Estimates for ideal, clean interfaces

compound	theory	remark	separation work [J m⁻²]
Pm-3m ThTe(111) on R-3m MgB9N(0001)	ML-r²SCAN+rVV10	this method failed a lab check: work of separation	3.14
orthorhombic Ba₂ZnAs₂(110)/TiO₂(110) (P4₂/mnm) interface	ML-r²SCAN+rVV10	-	0.74